Estimates for ideal, clean interfaces

When HoAs(100) on top of Pd2B(010) is calculated with ML-estimated r2SCAN+rVV10, the interfacial work of separation is 1.77 J/m^2. We ran ML-estimated r2SCAN+rVV10 on SrHg(100) on top of RbTbSe2(10-11) (remark: this method failed a lab check: work of separation) and found that its interfacial work of separation is 0.81 J/m^2. When HoMg(110) on top of HfB2(10-11) is calculated with ML-estimated r2SCAN+rVV10, the interfacial work of separation is 2.85 J/m^2. When P21/m Ta2Se3(10-1) on Cmcm TiSi2(010) is calculated with ML-estimated r2SCAN+rVV10, the interfacial work of separation is 1.44 J/m^2. When LaRh(010) on top of trigonal La2O3(0001) is calculated with ML-estimated r2SCAN+rVV10 (remark: this method failed a lab check: work of separation), the interfacial work of separation is 0.81 J/m^2. We ran ML-estimated r2SCAN+rVV10 on TaAs(103) on top of SiO2(100) [P41212] (remark: this method failed a lab check: work of separation) and found that its interfacial work of separation is 1.51 J/m^2. When NiSi2(110) on top of PbSb2O6(11-20) is calculated with ML-estimated r2SCAN+rVV10 (remark: this method failed a lab check: work of separation), the interfacial work of separation is 2.23 J/m^2. We ran ML-estimated r2SCAN+rVV10 on Zr5Te4(110) on top of Rb2ZnCl4(010) (remark: this method failed a lab check: work of separation) and found that its interfacial work of separation is 0.45 J/m^2.